{"formula": "ordered Cd0.2Mg0.8S(10-10)", "sg": "P63mc", "xc": "ML-r2SCAN meta-GGA", "E_surf [J/m²]": 0.58}
{"formula": "LaAgAl2", "sg": "Cmcm", "xc": "ML-r2SCAN meta-GGA", "predicted band gap [eV]": 0.00}
{"formula": "Sc5Ni9Si7", "sg": "P-6", "xc": "ML-r2SCAN meta-GGA", "predicted band gap [eV]": 0.00}
{"formula": "PrAlO3 (praseodymium aluminate)", "sg": "Pnma", "case": "neutral missing Al atom (VAl), Al-rich", "xc": "ML-r2SCAN meta-GGA", "formation enthalpy [eV]": 13.26}
{"formula": "hcp Os(0001)/trigonal TiS2(0001) stack", "xc": "ML-r2SCAN+rVV10", "remark": "this method failed a lab check", "work of interfacial separation [J/m²]": 1.79}
{"formula": "crystalline V3MoC4 gate electrode on a-SiO2", "xc": "ML-r2SCAN meta-GGA", "remark": "a learned potential made the glass", "work of separation W_sep without relaxation [J/m²]": 0.47}
{"formula": "Ba7Sr2ZnGaAg2", "sg": "P1", "xc": "ML-r2SCAN+rVV10", "E_form [eV per atom]": -0.15}
{"formula": "CrRu14Sb", "sg": "Amm2", "xc": "ML-r2SCAN meta-GGA", "predicted band gap [eV]": 0.00}
{"formula": "Zr4WMo7O32", "sg": "P1", "xc": "ML-r2SCANh", "predicted band gap [eV]": 4.19}
{"formula": "RbLiNpS3", "sg": "Cmcm", "xc": "ML-HSE06+D3", "predicted band gap [eV]": 2.52}
{"formula": "P4/nmm BaHI(001) on P6/mmm FeSn(10-10)", "xc": "ML-r2SCAN+rVV10", "remark": "this method failed a lab check", "work of interfacial separation [J/m²]": 0.39}
{"formula": "Cd0.0625Mg0.9375Se0.9375Te0.0625/Si1−xGex (x = 0.34375), pseudomorphic on Ge(110)", "xc": "ML-HSE06 with spin–orbit coupling", "remark": "this method failed a lab check", "valence band step from Si0.65625Ge0.34375 to Cd0.0625Mg0.9375Se0.9375Te0.0625 [eV]": -1.54}
{"formula": "ordered Mg0.75Zn0.25Te", "sg": "I-42m", "xc": "ML-r2SCAN meta-GGA", "E_form [eV per atom]": -0.92}
{"formula": "Zr2CoAu", "sg": "P4/mmm", "xc": "ML-r2SCAN meta-GGA", "modulus of rigidity (G) [GPa]": 42.6}
{"formula": "non-crystalline B2O3–P2O5 (72 mol% B2O3, 28 mol% P2O5)", "xc": "ML-r2SCAN+rVV10", "remark": "a learned potential made the glass", "E_form [eV per atom]": -2.44}
{"formula": "Rb2Be2C3N6", "sg": "C2/m", "xc": "ML-r2SCAN+rVV10", "electron effective mass [m0]": 1.06}
{"formula": "LuAlO3 (LuAP)", "sg": "Pnma", "case": "(001)-oriented surface", "xc": "ML-r2SCAN+U", "E_surf [J/m²]": 1.90}
{"formula": "AcInO3(121)", "sg": "Pnma", "xc": "ML-r2SCAN meta-GGA", "Cl adsorption energy (r2SCAN) [eV]": -0.49}
{"formula": "YCr2S4(112)", "sg": "Imma", "xc": "ML-r2SCAN meta-GGA", "E_surf [J/m²]": 0.67}
{"formula": "NiAl(110)/WSi2(001)", "xc": "ML-r2SCAN+rVV10", "remark": "this method failed a lab check", "work of separation (WoS) [J/m²]": 3.15}
{"formula": "KTaO3/LaGaxSc1−xO3 (x = 0.25), pseudomorphic on Ba0.5Sr0.5HfO3(001)", "xc": "an ML model of a dielectric-dependent hybrid with spin–orbit coupling", "remark": "this method failed a lab check", "valence band step from LaGa0.25Sc0.75O3 to KTaO3 [eV]": 0.15}
{"formula": "amorphous Hf47Ag37Zr16 oxide", "xc": "ML-r2SCAN meta-GGA", "remark": "a learned potential made the glass", "static dielectric constant": 20.4}
{"formula": "In0.3125Ga0.6875As0.6875P0.3125/InxGa1−xP (x = 0.8125), pseudomorphic on Al0.3125Ga0.6875As(001)", "xc": "ML-HSE06 with spin–orbit coupling", "remark": "this method failed a lab check", "conduction band step from In0.3125Ga0.6875As0.6875P0.3125 to In0.8125Ga0.1875P [eV]": 0.02}
{"formula": "hexagonal SrAg5(10-10)/cubic BeS(110) stack", "xc": "ML-r2SCAN+rVV10", "remark": "this method failed a lab check", "work of interfacial separation [J/m²]": 0.69}